Properties predicted by machine learning for real and hypothetical materials (not first-principles results)

Q: What does ML-r2SCAN+rVV10 give for BL Bi₂Te₂S (remark: this method failed a lab check)?
A: The work of separation is 0.289 J/m².

Task: estimate the ML-r2SCAN+rVV10 result for BL VPd₂Te₃ (remark: this method failed a lab check).
Answer: work of separation 0.427 J/m²

Q: What does ML-r2SCAN+rVV10 give for BL CdInGaSe₄ (remark: this method failed a lab check)?
A: The work of separation is 0.272 J/m².

Q: What does ML-r2SCAN+rVV10 give for BL NbIrTe₂ (remark: this method failed a lab check)?
A: The work of separation is 0.408 J/m².

Task: estimate the ML-r2SCAN+rVV10 result for bilayer CaO (remark: this method failed a lab check).
Answer: work of separation 0.396 J/m²

Task: estimate the ML-r2SCAN+rVV10 result for bilayer TiCl2 (remark: this method failed a lab check).
Answer: work of separation 0.198 J/m²

Task: estimate the ML-r2SCAN+rVV10 result for bilayer VO2 (remark: this method failed a lab check).
Answer: work of separation 0.476 J/m²

Q: What does ML-r2SCAN+rVV10 give for BL CaBi₂O₄ (remark: this method failed a lab check)?
A: The work of separation is 0.364 J/m².

Task: estimate the ML-r2SCAN+rVV10 result for BL NbTe₂ (remark: this method failed a lab check).
Answer: work of separation 0.452 J/m²

Q: What does ML-r2SCAN+rVV10 give for BL NiIn₂Se₄ (remark: this method failed a lab check)?
A: The work of separation is 0.290 J/m².

Q: What does ML-r2SCAN+rVV10 give for bilayer CuI2Br (remark: this method failed a lab check)?
A: The work of separation is 0.258 J/m².

Q: What does ML-r2SCAN+rVV10 give for BL ZrTe (remark: this method failed a lab check)?
A: The work of separation is 0.493 J/m².

Q: What does ML-r2SCAN+rVV10 give for BL MgSb₂F₁₂ (remark: this method failed a lab check)?
A: The work of separation is 0.287 J/m².

Q: What does ML-r2SCAN+rVV10 give for bilayer VCo2Te2 (remark: this method failed a lab check)?
A: The work of separation is 0.383 J/m².

Task: estimate the ML-r2SCAN+rVV10 result for bilayer VAgP2S6 (remark: this method failed a lab check).
Answer: work of separation 0.249 J/m²

Q: What does ML-r2SCAN+rVV10 give for BL NbCoTe₂ (remark: this method failed a lab check)?
A: The work of separation is 0.372 J/m².

Q: What does ML-r2SCAN+rVV10 give for BL Nb₂AgS₄ (remark: this method failed a lab check)?
A: The work of separation is 0.406 J/m².

Task: estimate the ML-r2SCAN+rVV10 result for BL AlGeTe (remark: this method failed a lab check).
Answer: work of separation 0.241 J/m²

Task: estimate the ML-r2SCAN+rVV10 result for BL ThTe₃ (remark: this method failed a lab check).
Answer: work of separation 0.294 J/m²

Task: estimate the ML-r2SCAN+rVV10 result for BL VTe₂ (remark: this method failed a lab check).
Answer: work of separation 0.361 J/m²

Q: What does ML-r2SCAN+rVV10 give for BL Pd₂SbTe₂ (remark: this method failed a lab check)?
A: The work of separation is 0.591 J/m².

Task: estimate the ML-r2SCAN+rVV10 result for bilayer ThNiTe6 (remark: this method failed a lab check).
Answer: work of separation 0.347 J/m²

Task: estimate the ML-r2SCAN+rVV10 result for BL NiAs₂ (remark: this method failed a lab check).
Answer: work of separation 0.473 J/m²

Task: estimate the ML-r2SCAN+rVV10 result for bilayer TiTaS4 (remark: this method failed a lab check).
Answer: work of separation 0.339 J/m²